Machine-learning estimates for real and hypothetical materials (not first-principles results).

Task: estimate the ML-r²SCAN+rVV10 result for Fr2HfO3 (Pnma).
Answer: hole effective mass 4.9 m_0

Task: estimate the ML-r²SCAN+U result for Na2Mn3V2O8(CO3) (P6_3/m).
Answer: hole effective mass 6.3 m_0

Task: estimate the ML-r²SCAN result for CaRhIrP2 (P3_221).
Answer: hole effective mass 0.97 m_0

Q: What does ML-r²SCAN+rVV10 give for Pb5Cu2(CO3)(MoO4)3(OH)6 (Pmn21)?
A: The hole effective mass is 8.3 m_0.

Q: What does ML-r²SCAN give for SrHf2Si2O9 (Pnma)?
A: The hole effective mass is 4.8 m_0.

Q: What does ML-r²SCAN+U give for RbZn2MoF8 (P-1)?
A: The hole effective mass is 12.8 m_0.

Task: estimate the ML-r²SCAN result for Mg2ZnAs2 (Cmc2_1).
Answer: hole effective mass 0.49 m_0

Q: What does ML-r²SCAN+rVV10 give for C11H9BrP4Ga (Fmm2)?
A: The hole effective mass is 4.8 m_0.

Q: What does ML-r²SCAN+rVV10 give for IrPSeS3 (C2/m)?
A: The hole effective mass is 1.25 m_0.

Task: estimate the ML-r²SCAN+U result for SrZnCo(PO4)2 (P-1).
Answer: hole effective mass 18.8 m_0

Task: estimate the ML-r²SCAN+rVV10 result for HgSbTeRuCl7 (C2/c).
Answer: hole effective mass 5.2 m_0

Task: estimate the ML-r²SCAN+rVV10 result for MgAl3SiP5 (C222_1).
Answer: hole effective mass 0.78 m_0